# ML estimates for real and hypothetical materials (not first-principles results)

- monoclinic Au$_2$Ga$_2$F$_5$ (space group P2$_1$/c): ML-hybrid DFT (HSE06) predicted bandgap energy 0.00 eV
- tetragonal YLuGe (space group I4/mmm): ML-DFT (r2SCAN) plasma frequency 2.54 eV